Surrogate-model predictions

LaMg$_3$(100) [Fm$\bar{3}$m] deposited on YB$_2$(10$\bar{1}$1) [P6/mmm]; surrogate r²SCAN+rVV10; interfacial work of separation 1.9 J/m2
I41md NbAs(103) on R-3m RbErO2(10-14); surrogate r²SCAN+rVV10 (remark: this method failed a lab check: work of separation); interfacial work of separation 0.9 J/m2
Co(10$\bar{1}$1) [P6$_3$/mmc] deposited on CaAg(111) [Cmcm]; surrogate r²SCAN+rVV10; interfacial work of separation 2.4 J/m2
HfIr$_3$(100) [Pm$\bar{3}$m] deposited on MgIn$_2$S$_4$(100) [Fd$\bar{3}$m]; surrogate r²SCAN+rVV10 (remark: this method failed a lab check: work of separation); interfacial work of separation 2.6 J/m2
FeB-structured TiSi(110)–Cu(001) interface; surrogate r²SCAN+rVV10 (remark: this method has passed no lab check, and failed one on pairs that react); interfacial work of separation 2.9 J/m2
ZrPtGe(101) [Pnma] deposited on Ti$_3$AlN(100) [Pm$\bar{3}$m]; surrogate r²SCAN+rVV10; interfacial work of separation 3.3 J/m2
Pm-3m Ni3Si(110) on Fm-3m KF(100); surrogate r²SCAN+rVV10 (remark: this method failed a lab check: work of separation); interfacial work of separation 0.5 J/m2
NdPdBi(100) [F$\bar{4}$3m] deposited on NaBr(100) [Fm$\bar{3}$m]; surrogate r²SCAN+rVV10; interfacial work of separation 0.4 J/m2
CaAg(010) [Cmcm] deposited on WN(10$\bar{1}$0) [P$\bar{6}$m2]; surrogate r²SCAN+rVV10; interfacial work of separation 1.8 J/m2
Fm-3m HfC(100) on I4/mmm In(001); surrogate r²SCAN+rVV10; interfacial work of separation 1.6 J/m2
P63/mmc Mg(0001) on P6/mmm VB2(10-11); surrogate r²SCAN+rVV10; interfacial work of separation 2.3 J/m2
B-terminated rhombohedral MoB2-structured MoB$_2$(0001)–W(110) interface; surrogate r²SCAN+rVV10 (remark: this method has passed no lab check, and failed one on pairs that react); interfacial work of separation 5.2 J/m2
Ta$_4$N$_5$(100) [I4/m] deposited on BaAgP(10$\bar{1}$0) [P6$_3$/mmc]; surrogate r²SCAN+rVV10 (remark: this method failed a lab check: work of separation); interfacial work of separation 1 J/m2
BaMoO$_3$(110) [Pm$\bar{3}$m] deposited on NaH(100) [Fm$\bar{3}$m]; surrogate r²SCAN+rVV10 (remark: this method failed a lab check: work of separation); interfacial work of separation 1 J/m2
CoSi$_2$(110) [Fm$\bar{3}$m] deposited on SiC(110) [F$\bar{4}$3m]; surrogate r²SCAN+rVV10 (remark: this method failed a lab check: work of separation); interfacial work of separation 3.2 J/m2
Co$_3$O$_4$(111) [Fd$\bar{3}$m] deposited on MoS$_2$(0001) [P6$_3$/mmc]; surrogate r²SCAN+rVV10; interfacial work of separation 0.9 J/m2
CrB$_4$(001) [Pnnm] deposited on SrPd$_2$(111) [Fd$\bar{3}$m]; surrogate r²SCAN+rVV10; interfacial work of separation 2.5 J/m2
Ca(111) on YF3(001) (β-YF3 structure); surrogate r²SCAN+rVV10 (remark: this method failed a lab check: a work of adhesion's change between two substrates); interfacial work of separation 1 J/m2
Ru-terminated caesium chloride-structured RuSi(111)–Sc(0001) interface; surrogate r²SCAN+rVV10 (remark: this method has passed no lab check, and failed one on pairs that react); interfacial work of separation 4.3 J/m2
β-NaFeO2-structured LiGaO$_2$(100)–In(101) interface; surrogate r²SCAN+rVV10 (remark: this method failed a lab check: a work of adhesion's change between two substrates); interfacial work of separation 1.2 J/m2
I4/mmm Hf3Te2(001) on R-3 ZnTiO3(0001); surrogate r²SCAN+rVV10 (remark: this method failed a lab check: work of separation); interfacial work of separation 0.5 J/m2
Os(0001) on B-ended MgB2(0001) (aluminium diboride structure); surrogate r²SCAN+rVV10 (remark: this method has passed no lab check, and failed one on pairs that react); interfacial work of separation 5.6 J/m2
NiSi$_2$(111) [Fm$\bar{3}$m] deposited on MoS$_2$(0001) [R3m]; surrogate r²SCAN+rVV10 (remark: this method failed a lab check: work of separation); interfacial work of separation 0.4 J/m2
F-43m SiC(111)B on P63/mmc MoS2(0001); surrogate r²SCAN+rVV10; interfacial work of separation 0.6 J/m2